Output of a DFT surrogate

Formula & Symmetry & Theory & Remark & Result \\
\hline
Sc3Fe3InSi2 & P-62m & ML-r²SCAN & - & K_0 104 GPa \\
BaTi2O4 & P21/m & ML-r²SCAN+U & - & estimated band gap 1.14 eV \\
MoCo2Zn & P4/mmm & ML-r²SCAN, from the Fermi surface & - & average plasma frequency ω_p 4.61 eV \\
amorphous germanium-tellurium-selenium (45 at.% Ge, 30 at.% Te and 25 at.% Se) & - & ML-r²SCAN & a learned potential made the glass & low-frequency dielectric constant 24.5 \\
a-Mg19.4Si15.4La10.4O32.9N21.9 & - & ML-r²SCAN & a learned potential made the glass & estimated bandgap energy with band tails included 2.77 eV \\
amorphous As30Si18Sb52 & - & ML-HSE & a learned potential made the glass & estimated electronic band gap ignoring tail states 1.37 eV \\
Sr16OsZn7Sb32 & I-42m & ML-r²SCAN+rVV10 & - & K_0 42.8 GPa \\
amorphous Sb66Mg34 oxynitride with 28% N & - & ML-r²SCAN & a learned potential made the glass & formation energy per atom (ΔE_f) -1.59 eV/atom \\
Ni(111) coating on SnO(001) & - & ML-r²SCAN+rVV10 & this method failed a lab check & work of separation W_sep 1.75 J/m² \\
amorphous Al0.6Zr0.4N1.13 on 4H-SiC & - & ML-r²SCAN with hybrid band edges & a learned potential made the glass; this method failed a lab check & conduction band discontinuity ΔE_c (positive if higher in Al0.6Zr0.4N1.13) -0.23 eV \\
BaHf0.25Zr0.75O3–Ca0.5Ba0.5SnO3 heterointerface on a (001) BiScO3 substrate & - & an ML model of a dielectric-dependent hybrid + spin-orbit coupling & this method failed a lab check & valence band discontinuity ΔE_v (positive if higher in BaZr0.75Hf0.25O3) 0.29 eV \\
TaRh2Zn(110) surface & Fm-3m & ML-r²SCAN & - & *CH3 adsorption energy ΔE from r2SCAN 0.21 eV \\